W$_{2}$O$_{4}$(P$_{2}$O$_{7}$) in Pnma, substitutional F on the O site (FO) by ML-r2SCAN with HSE06 band edges (remark: further charges may be stable) → (1+/0) thermodynamic transition level above the valence band edge 3.2 eV
TiSiO$_{4}$ in Cmmm, substitutional Nb on the Ti site (NbTi) by ML-HSE06 (remark: further charges may be stable) → (1+/0) thermodynamic transition level above the valence band edge 2.7 eV
CdZn$_{2}$S$_{3}$ in Cc, substitutional Al on the Zn site (AlZn) by ML-DD-RSH-CAM (remark: further charges may be stable) → (1+/0) thermodynamic transition level above the valence band edge 3.5 eV
Sr$_{2}$ZnO$_{3}$ in Cmc2$_{1}$, O vacancy (VO) by ML-r2SCAN with HSE06 band edges (remark: further charges may be stable) → (1+/0) thermodynamic transition level above the valence band edge 2.6 eV
WO$_{2}$F$_{2}$ in Pmc2$_{1}$, F vacancy (VF) by ML-DD-RSH-CAM (remark: further charges may be stable) → (1+/0) thermodynamic transition level above the valence band edge 4.6 eV
Ba$_{3}$Sr$_{4}$O$_{7}$ in Immm, substitutional K on the Ba site (KBa) by ML-DD-RSH-CAM (remark: further charges may be stable) → (1+/0) thermodynamic transition level above the valence band edge 0.9 eV
K$_{4}$Rb$_{5}$Be$_{3}$P$_{5}$ in I$\bar{4}$, Rb interstitial (Rb$_{\mathrm{i}}$) by ML-DD-RSH-CAM (remark: further charges may be stable) → (1+/0) thermodynamic transition level above the valence band edge 2.9 eV
KNaCdO$_{2}$ in C2/c, Na antisite on the K site (NaK) by ML-HSE06 (remark: further charges may be stable) → (1+/0) thermodynamic transition level above the valence band edge 0.3 eV
BaZn$_{2}$S$_{3}$ in P$\bar{3}$m1, substitutional La on the Ba site (LaBa) by ML-r2SCAN with HSE06 band edges (remark: further charges may be stable) → (1+/0) thermodynamic transition level above the valence band edge 2.4 eV
PtSnSe in Pca2$_{1}$, substitutional F on the Se site (FSe) by ML-r2SCAN with HSE06 band edges (remark: further charges may be stable) → (1+/0) thermodynamic transition level above the valence band edge 0.6 eV
Y$_{3}$CuSiO$_{7}$ in P6$_{3}$, substitutional Co on the Cu site (CoCu) by ML-r2SCAN+rVV10 with HSE06 band edges (remark: further charges may be stable) → (1+/0) thermodynamic transition level above the valence band edge 2.4 eV
CdSnSbP in Cc, substitutional O on the Sb site (OSb) by ML-HSE06 (remark: further charges may be stable) → (1+/0) thermodynamic transition level above the valence band edge 0.4 eV
InAlSb2 in I-42d, Sb on Al's site by ML-HSE06 (remark: further charges may be stable) → (1+/0) thermodynamic transition level above the valence band edge 0.8 eV
ScVO$_{4}$ in I4$_{1}$/a, substitutional Hf on the Sc site (Hf$_{\mathrm{Sc}}$) by ML-HSE06 (remark: further charges may be stable) → (1+/0) thermodynamic transition level above the valence band edge 3.1 eV
Ca$_{4}$LaO(AlO$_{3}$)$_{3}$ in Cm, O vacancy (VO) by ML-r2SCAN with HSE06 band edges (remark: further charges may be stable) → (1+/0) thermodynamic transition level above the valence band edge 4.4 eV
Ni$_{2}$DySbO$_{6}$ in P2$_{1}$/c, substitutional W on the Dy site (WDy) by ML-r2SCAN with HSE06 band edges (remark: further charges may be stable; 4f levels left out) → (1+/0) thermodynamic transition level above the valence band edge 3.2 eV
CdZnO2 in Pna21, Pm on Cd's site by ML-HSE06 (remark: further charges may be stable; 4f levels left out) → (1+/0) thermodynamic transition level above the valence band edge 1.6 eV
Cu$_{2}$As$_{3}$H$_{12}$C$_{16}$N$_{3}$ in P2$_{1}$/c, substitutional O on the N site (ON) by ML-r2SCAN+rVV10 with HSE06 band edges (remark: further charges may be stable) → (1+/0) thermodynamic transition level above the valence band edge 1.2 eV
Ga3AlN4 in Pm, Si on Ga's site by ML-HSE06 (remark: further charges may be stable) → (1+/0) thermodynamic transition level above the valence band edge 3.7 eV
zircon-type GdVO$_{4}$, substitutional La on the Gd site (La$_{\mathrm{Gd}}$) by ML-HSE06 (remark: further charges may be stable) → (1+/0) thermodynamic transition level above the valence band edge 0.5 eV
Ba$_{3}$Hf$_{2}$O$_{7}$ in I4/mmm, O vacancy (VO) by ML-DD-RSH-CAM (remark: further charges may be stable) → (1+/0) thermodynamic transition level above the valence band edge 5.2 eV
GaAlO3 in R32, Br on O's site by ML-HSE06 (remark: further charges may be stable) → (1+/0) thermodynamic transition level above the valence band edge 5.7 eV
BaSb$_{2}$B$_{2}$O$_{7}$ in R32, substitutional Mo on the Sb site (MoSb) by ML-HSE06 (remark: further charges may be stable) → (1+/0) thermodynamic transition level above the valence band edge 2.0 eV
ZnTiO3 in R3c, O vacancy by ML-DD-RSH-CAM (remark: further charges may be stable) → (1+/0) thermodynamic transition level above the valence band edge 4.2 eV
Zn$_{6}$Si$_{2}$Ge$_{3}$O$_{16}$ in P1, Zn interstitial (Zn$_{\mathrm{i}}$) by ML-HSE06 (remark: further charges may be stable) → (1+/0) thermodynamic transition level above the valence band edge 3.9 eV
GaAlAs$_{2}$ in R3m, substitutional Mn on the Al site (MnAl) by ML-DD-RSH-CAM (remark: further charges may be stable) → (1+/0) thermodynamic transition level above the valence band edge 0.0 eV
perovskite LaRhO$_{3}$, substitutional N on the O site (NO) by ML-HSE06 (remark: further charges may be stable) → (1+/0) thermodynamic transition level above the valence band edge 0.4 eV
KVO$_{3}$ in Cm, H at an interstitial site (H$_{\mathrm{i}}$) by ML-DD-RSH-CAM (remark: further charges may be stable) → (1+/0) thermodynamic transition level above the valence band edge 2.6 eV
Tl3B3Se10 in P-1, interstitial H by ML-r2SCAN with HSE06 band edges (remark: further charges may be stable) → (1+/0) thermodynamic transition level above the valence band edge 0.7 eV
In$_{2}$Po$_{2}$O$_{7}$ in Fd$\bar{3}$m, substitutional vanadium on the In site by ML-HSE06 (remark: further charges may be stable) → (1+/0) thermodynamic transition level above the valence band edge 1.7 eV
ZnTa$_{2}$O$_{6}$ in P4$_{2}$/mnm, Ta interstitial (Ta$_{\mathrm{i}}$) by ML-DD-RSH-CAM (remark: further charges may be stable) → (1+/0) thermodynamic transition level above the valence band edge 4.6 eV
Na$_{3}$BiO$_{3}$ in R$\bar{3}$c, substitutional Cr on the Na site (CrNa) by ML-DD-RSH-CAM (remark: further charges may be stable) → (1+/0) thermodynamic transition level above the valence band edge 3.8 eV